Estimates for ideal, clean interfaces

ML-estimated r2SCAN+rVV10 run on I41md NbAs(103) on Fm-3m Ir2P(110) finished: W_sep = 2.45 J/m²
ML-estimated r2SCAN+rVV10 run on Fm-3m Cu(111) on P42/nmc HfO2(100) (remark: this method failed a lab check: work of separation) finished: W_sep = 1.18 J/m²
ML-estimated r2SCAN+rVV10 run on Re(0001) [P6₃/mmc] on top of BeS(100) [F4̄3m] (remark: this method failed a lab check: work of separation) finished: W_sep = 1.99 J/m²
ML-estimated r2SCAN+rVV10 run on YB₄(001) [P4/mbm] on top of TaO₂(110) [P4₂/mnm] finished: W_sep = 2.08 J/m²
ML-estimated r2SCAN+rVV10 run on V(111) [Im3̄m] on top of NiBr₂(0001) [R3̄m] (remark: this method failed a lab check: work of separation) finished: W_sep = 0.73 J/m²
ML-estimated r2SCAN+rVV10 run on Ca₃Ti₂O₇(110) [Cmc2₁] on top of BaCu₂O₂(100) [I4₁/amd] finished: W_sep = 1.3 J/m²
ML-estimated r2SCAN+rVV10 run on TaSb₂(001) [C2/m] on top of AlInN₂(100) [Pmc2₁] [wurtzite (11-20)] (remark: this method failed a lab check: work of separation) finished: W_sep = 2.54 J/m²
ML-estimated r2SCAN+rVV10 run on Ta₂Ni(211) [I4/mcm] on top of Cr₃C₂(001) [Pnma] finished: W_sep = 5.51 J/m²
ML-estimated r2SCAN+rVV10 run on Ti(0001) on KTaO3(110) (cubic perovskite structure) (remark: this method failed a lab check: a work of adhesion's change between two substrates) finished: W_sep = 2.38 J/m²
ML-estimated r2SCAN+rVV10 run on LaCd(110) [Pm3̄m] on top of Ba₃V₂O₈(0001) [R3̄m] (remark: this method failed a lab check: work of separation) finished: W_sep = 0.67 J/m²
ML-estimated r2SCAN+rVV10 run on LaMg₃(111) [Fm3̄m] on top of HfB₂(101̄1) [P6/mmm] finished: W_sep = 2.61 J/m²
ML-estimated r2SCAN+rVV10 run on Pt₂Si(100) [I4/mmm] on top of Ir₃Si(001) [I4/mcm] finished: W_sep = 3.99 J/m²
ML-estimated r2SCAN+rVV10 run on P42/mnm RuO2(101) on Pnma Cr3C(010) finished: W_sep = 5.71 J/m²
ML-estimated r2SCAN+rVV10 run on Hf₅Si₃(101̄0) [P6₃/mcm] on top of YScO₃(001) [Pnma] (remark: this method failed a lab check: work of separation) finished: W_sep = 2.77 J/m²
ML-estimated r2SCAN+rVV10 run on Tc(0001) [P6₃/mmc] on top of CaZnF₄(001) [I4₁/a] (remark: this method failed a lab check: work of separation) finished: W_sep = 0.88 J/m²
ML-estimated r2SCAN+rVV10 run on Ni₃Si(111) [Pm3̄m] on top of V₆Si₅(110) [Ibam] finished: W_sep = 4.28 J/m²
ML-estimated r2SCAN+rVV10 run on Hf(0001) on top of W5Si3-type Mo₅Si₃(101) (remark: this method has passed no lab check, and failed one on pairs that react) finished: W_sep = 4.48 J/m²
ML-estimated r2SCAN+rVV10 run on I4/mmm TiH2(101) on Fm-3m DyH2(111) finished: W_sep = 1.7 J/m²
ML-estimated r2SCAN+rVV10 run on TiCoSb(100) [F4̄3m] on top of Ba₂CaWO₆(110) [I4/m] finished: W_sep = 1.67 J/m²
ML-estimated r2SCAN+rVV10 run on LaB₆(111) [Pm3̄m] on top of InSe(0001) [R3m] (remark: this method failed a lab check: work of separation) finished: W_sep = 0.37 J/m²
ML-estimated r2SCAN+rVV10 run on P63/mmc C(0001) on Pm-3m TiRe(100) finished: W_sep = 2.04 J/m²
ML-estimated r2SCAN+rVV10 run on RuSb₂(110) [Pnnm] on top of NiF₂(100) [P4₂/mnm] finished: W_sep = 0.61 J/m²
ML-estimated r2SCAN+rVV10 run on YAg(111) [Pm3̄m] on top of Ti₃AlN(111) [Pm3̄m] finished: W_sep = 2.65 J/m²
ML-estimated r2SCAN+rVV10 run on GaSb(100) [F4̄3m] on top of RbO(001) [Immm] finished: W_sep = 0.33 J/m²
ML-estimated r2SCAN+rVV10 run on Rh(110) [Fm3̄m] on top of Cu₃TaSe₄(100) [P4̄3m] (remark: this method failed a lab check: work of separation) finished: W_sep = 1.87 J/m²
ML-estimated r2SCAN+rVV10 run on Pt₃Te₄(0001) [R3̄m] on top of MoC(101̄0) [P6̄m2] finished: W_sep = 1.12 J/m²
ML-estimated r2SCAN+rVV10 run on YbIn(111) [Pm3̄m] on top of Nb₄AlC₃(0001) [P6₃/mmc] finished: W_sep = 2.84 J/m²
ML-estimated r2SCAN+rVV10 run on Nb₆C₅(110) [C2/m] on top of TaSi₂(0001) [P6₄22] finished: W_sep = 3.46 J/m²
ML-estimated r2SCAN+rVV10 run on Nb(100) [Im3̄m] on top of Be(0001) [P6₃/mmc] finished: W_sep = 3.53 J/m²
ML-estimated r2SCAN+rVV10 run on Ag₃AsS₄(010) [Pmn2₁] on top of PbTi₃O₇(001) [P2₁/m] finished: W_sep = 0.61 J/m²
ML-estimated r2SCAN+rVV10 run on Rh(100) [Fm3̄m] on top of NbN(101̄0) [P6̄m2] finished: W_sep = 3.23 J/m²
ML-estimated r2SCAN+rVV10 run on YZn(110) [Pm3̄m] on top of InSe(0001) [P6̄m2] (remark: this method failed a lab check: work of separation) finished: W_sep = 1.24 J/m²